Compound; Space group; Case; Method; Remark; Result
In0.1875Al0.125Ga0.6875As/Al0.75Ga0.25As0.6875Sb0.3125 heterojunction, (001) orientation, at the in-plane lattice constant of AlAs0.9375P0.0625; -; -; ML-HSE06 with spin–orbit coupling; this method failed a lab check; band offset CBM(Al0.75Ga0.25As0.6875Sb0.3125) − CBM(In0.1875Al0.125Ga0.6875As) 0.23 eV
tetragonal ScRhPdGe2; I-4m2, No. 119; -; ML-r2SCAN; -; formation energy -0.71 eV per atom
hexagonal LaPtTlH2 (10-10) surface; P6_3/mmc, No. 194; -; ML-r2SCAN; -; surface energy 0.70 J m-2
MgGa2 on SiGe(110); -; -; ML-r²SCAN with HSE06 band edges; this method failed a lab check; E_c − E_F at the interface 0.76 eV
orthorhombic Cs2Se3(010) on top of tetragonal CuGaSe2(110); -; -; ML-r²SCAN+rVV10; this method failed a lab check; interfacial work of separation 0.37 J m-2
O-terminated diamond(100) with a Ru overlayer; -; -; ML-r²SCAN with HSE06 band edges; this method failed a lab check; E_c − E_F at the interface 3.26 eV
triclinic SrCuP2O7 (01-1) surface; P-1, No. 2; from the bulk band edges; ML-HSE06; -; VBM depth below vacuum 8.02 eV
orthorhombic Sc2PtBe; Imm2, No. 44; -; ML-r2SCAN; -; estimated bandgap energy 0.00 eV
monoclinic Ba3Bi2(SbO4)4; C2/c, No. 15; -; ML-r2SCAN; -; conduction-band effective mass 0.82 mₑ
amorphous In73Si18Zn9 oxide; -; -; ML-r²SCAN+rVV10; a learned potential made the glass; gravimetric density 6.01 g/cm³
trigonal Ra2CdAs2Se2O12; P-3, No. 147; -; ML-HSE06; -; estimated bandgap energy 4.75 eV
amorphous Ni92O8 at 2.261 g/cm³; -; -; ML-r²SCAN+rVV10; a learned potential made the glass; Young modulus 141 GPa
monoclinic Ag2HgIn2S5; Cm, No. 8; Ag and Hg on each other's sites, charge: 0; ML-r2SCAN; -; E_f (close antisite pair) -0.03 eV
Lu4RuPb5O10; P321; -; ML-r2SCAN; without LO-TO splitting; highest-frequency Γ mode without LO–TO splitting 616 cm^-1
orthorhombic TaW3Mo8; Cmmm, No. 65; -; ML-r2SCAN; -; G-modulus 134 GPa
cubic K4BaU3O12 (100) surface; Im-3m, No. 229; -; ML-r2SCAN; -; surface energy 0.68 J m-2